Surrogate-model predictions

Within surrogate r²SCAN+rVV10, a trigonal Sc2C(01-11)/orthorhombic Nb2B3(010) junction is found to have an ideal work of separation of 4.12 J m-2.
Within surrogate r²SCAN+rVV10, a cubic LaB6(111)/trigonal Ge2Sb2Te5(0001) junction (remark: this method failed a lab check: work of separation) is found to have an ideal work of separation of 0.45 J m-2.
a fcc Co(100)/monoclinic CoGe(110) junction was studied in surrogate r²SCAN+rVV10, where its ideal work of separation equals 3.73 J m-2.
the interface between Cd(0001) and WC-terminated ζ-Fe2N-type W2C(110) was studied in surrogate r²SCAN+rVV10 (remark: this method has passed no lab check, and failed one on pairs that react), where its ideal work of separation equals 2.05 J m-2.
a trigonal TiSe2(0001)/tetragonal LaCuOSe(101) junction was studied in surrogate r²SCAN+rVV10 (remark: this method failed a lab check: work of separation), where its ideal work of separation equals 0.61 J m-2.
Within surrogate r²SCAN+rVV10, a cubic La(100)/monoclinic MoO2(100) junction is found to have an ideal work of separation of 3.01 J m-2.
a hexagonal NbAu2(10-10)/cubic Laves phase PrPt2(100) junction was studied in surrogate r²SCAN+rVV10, where its ideal work of separation equals 3.98 J m-2.
Within surrogate r²SCAN+rVV10, a tetragonal Hf2Ge(101)/trigonal MgI2(0001) junction (remark: this method failed a lab check: work of separation) is found to have an ideal work of separation of 0.27 J m-2.
Within surrogate r²SCAN+rVV10, the interface between Ca(001) and Sn-terminated orthorhombic perovskite-type SrSnO3(010) (remark: this method failed a lab check: a work of adhesion's change between two substrates) is found to have an ideal work of separation of 3.26 J m-2.
a tetragonal Hf2Ge(101)/MAX-phase Zr2InN(0001) junction was studied in surrogate r²SCAN+rVV10, where its ideal work of separation equals 3.2 J m-2.
Within surrogate r²SCAN+rVV10, a perovskite Ti3AlC(111)/hexagonal YCu5(0001) junction is found to have an ideal work of separation of 4.07 J m-2.
Within surrogate r²SCAN+rVV10, an α-GaGeTe(0001)/hexagonal CdS(0001)B junction is found to have an ideal work of separation of 0.35 J m-2.